Predictions of a model fitted to DFT for possibly hypothetical materials (not simulated directly).

At the ML-DFT-HSE06 level, Rb vacancy in K3Rb3Y4Sc2O12 [P-1] (remark: further charges may be stable) shows an E(-1/0) - E_VBM of 0.63 eV.
At the ML-DFT-HSE06 level, fluorine replacing aluminum (F_Al) in CdAlSbTe [No. 160] (remark: further charges may be stable) shows an E(-1/0) - E_VBM of 0.84 eV.
According to ML-r2SCAN+rVV10 with HSE06 band edges, zirconium replacing holmium (Zr_Ho) in CsHoCdTe3 [No. 63] (remark: further charges may be stable; 4f levels left out) has an E(-1/0) - E_VBM of 1.97 eV.
According to ML-r2SCAN with HSE06 band edges, gallium replacing germanium (Ga_Ge) in Cd2GeSiP4 [No. 82] (remark: further charges may be stable) has an E(-1/0) - E_VBM of 0.03 eV.
According to ML-DFT-HSE06, Mg on Ga's site in Cu2InGaTe2Se2 [C2] (remark: further charges may be stable) has an E(-1/0) - E_VBM of 0.04 eV.
According to ML-DD-RSH-CAM, palladium replacing zinc (Pd_Zn) in ZnGeAs2 (zinc germanium arsenide) [No. 122] (remark: further charges may be stable) has an E(-1/0) - E_VBM of 0.61 eV.
According to ML-DFT-r2SCAN, platinum on a lattice site (Pt_B) in B (boron) [No. 227] (remark: further charges may be stable) has an E(-1/0) - E_VBM of 1.65 eV.
At the ML-r2SCAN with HSE06 band edges level, nitrogen replacing sulfur (N_S) in Mg2CdZnS4 [No. 121] (remark: further charges may be stable) shows an E(-1/0) - E_VBM of 1.06 eV.
At the ML-DFT-HSE06 level, Te vacancy in FrRbTe [Pnma] (remark: further charges may be stable) shows an E(-1/0) - E_VBM of 2.96 eV.
At the ML-r2SCAN with HSE06 band edges level, a phosphorus vacancy (V_P) in BeP2 (beryllium diphosphide) [No. 96] (remark: further charges may be stable) shows an E(-1/0) - E_VBM of 1.42 eV.
According to ML-DFT-HSE06, carbon replacing nitrogen (C_N) in BN (boron nitride) [No. 186] (remark: further charges may be stable) has an E(-1/0) - E_VBM of 0.86 eV.
At the ML-r2SCAN with HSE06 band edges level, an aluminum vacancy (V_Al) in AlAs (aluminum arsenide) [No. 55] (remark: further charges may be stable) shows an E(-1/0) - E_VBM of 0.65 eV.
According to ML-DD-RSH-CAM, carbon replacing arsenic (C_As) in BeZnSi2As4 [No. 82] (remark: further charges may be stable) has an E(-1/0) - E_VBM of 0.03 eV.
At the ML-r2SCAN+rVV10 with HSE06 band edges level, arsenic replacing selenium (As_Se) in NaDySe2 [No. 166] (remark: further charges may be stable; 4f levels left out) shows an E(-1/0) - E_VBM of 0.89 eV.
According to ML-DFT-HSE06, Ta vacancy in CsTiTaO5 [Pnma] (remark: further charges may be stable) has an E(-1/0) - E_VBM of 1.86 eV.
According to ML-DFT-HSE06, vanadium replacing zinc in CdZn4Se5 [No. 160] (remark: further charges may be stable) has an E(-1/0) - E_VBM of 2.51 eV.